Machine-learning estimates, not calculations

Co₂B(101) (I4/mcm)/TiTe₂(0001) (P3̄m1)
functional: ML-r²SCAN+rVV10
work of separation per unit area: 1.43 J/m2

Cu₂GeTe₃(010) (Imm2)/LuN(100) (Fm3̄m)
functional: ML-r²SCAN+rVV10
remark: this method failed a lab check: work of separation
work of separation per unit area: 0.67 J/m2

SmRh(111) (Pm3̄m)/Ni₃Si(100) (Pm3̄m)
functional: ML-r²SCAN+rVV10
work of separation per unit area: 3.75 J/m2

CuI(110) (F4̄3m)/NdOCl(001) (P4/nmm)
functional: ML-r²SCAN+rVV10
work of separation per unit area: 0.21 J/m2

P21/m TaSe3(10-2) on Im-3m Cr(111)
functional: ML-r²SCAN+rVV10
work of separation per unit area: 2.16 J/m2

Y₃Ge₅(011) (Fdd2)/PtGe(011) (Pnma)
functional: ML-r²SCAN+rVV10
work of separation per unit area: 1.79 J/m2

Cr₂AlC(0001) (P6₃/mmc)/Nb₅Ge₃(101) (I4/mcm)
functional: ML-r²SCAN+rVV10
work of separation per unit area: 4.71 J/m2

MgAg(111) (Pm3̄m)/TaC(100) (Fm3̄m)
functional: ML-r²SCAN+rVV10
work of separation per unit area: 1.66 J/m2

P4/mmm TiAl(101) on P6222 TaGe2(0001)
functional: ML-r²SCAN+rVV10
work of separation per unit area: 3.96 J/m2

Ir(001) on PbF2(110) (fluorite structure)
functional: ML-r²SCAN+rVV10
remark: this method failed a lab check: a work of adhesion's change between two substrates
interface separation energy: 0.83 J/m2

Nb(100) (Im3̄m)/SrTe(100) (Fm3̄m)
functional: ML-r²SCAN+rVV10
remark: this method failed a lab check: work of separation
work of separation per unit area: 1.27 J/m2

Mo₃B₂(110) (P4/mbm)/Co(110) (Fm3̄m)
functional: ML-r²SCAN+rVV10
work of separation per unit area: 5.5 J/m2